Within ML-DFT-PBEsol, Pd₅Bi₂Sb₂ (space group C2/m) is found to have an electrical resistivity at 300 K of 32.4 μΩ·cm.
Fe₂AlSn (space group P4/mmm) was studied in ML-DFT-r2SCAN, where its electrical resistivity at 300 K equals 31.8 μΩ·cm.
CaSb₅ (space group C2) was studied in ML-DFT-r2SCAN, where its electrical resistivity at 300 K equals 85 μΩ·cm.
Bi3CuO (space group Cmcm) was studied in ML-DFT-r2SCAN, where its electrical resistivity at 300 K equals 68 μΩ·cm.
Within ML-PBEsol+SOC, Ca₅Zn₂Sn₃Ge₅ (space group P6̄m2) is found to have an electrical resistivity at 300 K of 67 μΩ·cm.
Within ML-DFT-PBEsol, CoB (space group Cmcm) is found to have an electrical resistivity at 300 K of 10.1 μΩ·cm.
Within ML-DFT-PBEsol, Y₂TiN₂ (space group C2) is found to have an electrical resistivity at 300 K of 52 μΩ·cm.
CaNiGa₆ (space group P4/mmm) was studied in ML-DFT-r2SCAN, where its electrical resistivity at 300 K equals 13.9 μΩ·cm.
Within ML-DFT-r2SCAN, Mg₃NbIn₂Ga₁₂ (space group Imm2) is found to have an electrical resistivity at 300 K of 40.7 μΩ·cm.
Within ML-DFT-PBEsol, AuY₆S₈ (space group Fm3̄m) is found to have an electrical resistivity at 300 K of 45.2 μΩ·cm.
SrPd₃Si (space group P4mm) was studied in ML-DFT-r2SCAN, where its electrical resistivity at 300 K equals 11.2 μΩ·cm.
Within ML-DFT-r2SCAN, ZnGa (space group I4₁/amd) is found to have an electrical resistivity at 300 K of 7.8 μΩ·cm.
Within ML-DFT-r2SCAN, Zr₄Pt (space group I4/m) is found to have an electrical resistivity at 300 K of 51 μΩ·cm.
Within ML-DFT-r2SCAN, Sc₂AsS (space group R3̄m) is found to have an electrical resistivity at 300 K of 18.7 μΩ·cm.
Within ML-DFT-r2SCAN, CaTi₆InSN₁₄ (space group Pmmm) is found to have an electrical resistivity at 300 K of 64 μΩ·cm.
Cu6Sb5 (space group C2/c) was studied in ML-DFT-PBEsol, where its electrical resistivity at 300 K equals 20.1 μΩ·cm.
Within ML-DFT-PBEsol, Mg₄VCu (space group Cm) is found to have an electrical resistivity at 300 K of 36.9 μΩ·cm.
VZnC (space group P2/m) was studied in ML-DFT-r2SCAN, where its electrical resistivity at 300 K equals 29.8 μΩ·cm.
Within ML-DFT-r2SCAN, LaYNiIr (space group Amm2) is found to have an electrical resistivity at 300 K of 30.7 μΩ·cm.
Within ML-PBEsol+SOC, HfTaN2 (space group P4/mmm) is found to have an electrical resistivity at 300 K of 15.2 μΩ·cm.
Within ML-PBEsol+SOC, TiAu3 (space group P4/mmm) is found to have an electrical resistivity at 300 K of 23.3 μΩ·cm.
Y₆NbSi₂₄Au₉ (space group Pm) was studied in ML-DFT-PBEsol, where its electrical resistivity at 300 K equals 50 μΩ·cm.
Within ML-DFT-PBEsol, O₂PdAl₃ (space group P6₃/mmc) is found to have an electrical resistivity at 300 K of 13.8 μΩ·cm.
Within ML-DFT-r2SCAN, RuRh3Be16Al4 (space group P3m1) is found to have an electrical resistivity at 300 K of 19.7 μΩ·cm.
Within ML-DFT-r2SCAN, LaTb₂ScGe₂ (space group Cmce) is found to have an electrical resistivity at 300 K of 117 μΩ·cm.
MgZr₄N₅ (space group I4/m) was studied in ML-DFT-PBEsol, where its electrical resistivity at 300 K equals 15.8 μΩ·cm.
Ti₃MoN₅ (space group C2/m) was studied in ML-DFT-r2SCAN, where its electrical resistivity at 300 K equals 94 μΩ·cm.
Within ML-DFT-r2SCAN, Nd₆PuSe₄S₄ (space group Ima2) is found to have an electrical resistivity at 300 K of 67 μΩ·cm.
Within ML-DFT-r2SCAN, TiMnRu₂ (space group P4/mmm) is found to have an electrical resistivity at 300 K of 15.0 μΩ·cm.
Ta11Si8 (space group Pnma) was studied in ML-DFT-r2SCAN, where its electrical resistivity at 300 K equals 108 μΩ·cm.
Within ML-DFT-r2SCAN, Ca2Y5Ni18Pd3 (space group Pm-3m) is found to have an electrical resistivity at 300 K of 23.7 μΩ·cm.
Hf₃BTe₂ (space group Cmcm) was studied in ML-DFT-r2SCAN, where its electrical resistivity at 300 K equals 39.8 μΩ·cm.